Values estimated by a neural network for possibly hypothetical materials.

* H-terminated diamond(110) covered by CoGa<sub>3</sub>: ML-r²SCAN with HSE06 band edges (remark: this method failed a lab check) n-type Schottky barrier height 4.91 eV
* ErHf<sub>3</sub>Pd<sub>4</sub> (Pm-3m, no. 221), neutral vacancy on the Pd sublattice (V<sub>Pd</sub>), Pd-rich growth conditions: ML-r²SCAN defect formation energy 2.08 eV
* Li<sub>2</sub>ScIO<sub>6</sub> (R3, no. 146), substitutional Al on the Sc site (Al<sub>Sc</sub>): ML-r²SCAN with HSE06 band edges (remark: further charges may be stable) charge-state transition level (0/+) referenced to the VBM 1.08 eV
* AlGaN<sub>2</sub>(000-1) covered by ZrB<sub>12</sub>: ML-r²SCAN specific interfacial energy 0.35 J/m²
* Y<sub>2</sub>AgZn<sub>5</sub> (Cmcm, no. 63), (170) facet: ML-r²SCAN workfunction 3.74 eV
* 6H-SiC(000-1) covered by Rh<sub>2</sub>Si: ML-r²SCAN specific interfacial energy 1.37 J/m²
* SiO<sub>2</sub>/HfO<sub>2</sub> (amorphous, oxide dipole layer with Ta/Al = 75/25): ML-r²SCAN (remark: a learned potential made the glass; this method failed a lab check; the HfO2 is largely crystalline) ΔV<sub>th</sub> -0.032 V
* In<sub>0.1875</sub>Al<sub>0.125</sub>Ga<sub>0.6875</sub>As/Si interface, coherently strained to (001)-oriented GaAs: ML-HSE06+SOC (remark: this method failed a lab check) conduction band offset of the second layer with respect to the first layer -0.54 eV
* CsTbMo<sub>2</sub>O<sub>8</sub> (Pccm, no. 49): ML-r²SCAN+rVV10 CBM effective mass 2.48 m₀
* CaGeB2S6 (P1): ML-r²SCAN hole mass 2.09 m₀
* In0.0625Al0.9375As/In0.375Ga0.625As on GaAs(110): ML-HSE06+SOC (remark: this method failed a lab check) conduction band offset of the second layer with respect to the first layer -0.38 eV
* Cs<sub>4</sub>TiO<sub>4</sub> (cesium orthotitanate) (Pmna, no. 53): ML-r²SCAN CBM effective mass 0.59 m₀
* Y<sub>3</sub>GaTe<sub>2</sub> (C2/m, no. 12): ML-r²SCAN predicted VBM–CBM gap 0.00 eV
* Sr<sub>5</sub>ScTe<sub>2</sub>As<sub>7</sub> (P2<sub>1</sub>/c, no. 14): ML-r²SCAN+rVV10 hole mass 0.70 m₀
* Ag(111) on Li3PO4(010) (lithiophosphate structure): ML-r²SCAN+rVV10 with HSE06 band edges n-type Schottky barrier height 4.54 eV
* Hf<sub>4</sub>Ti<sub>3</sub>GeO<sub>16</sub> (I-4m2, no. 119), (102) facet: ML-r²SCAN surface formation energy 1.36 J/m²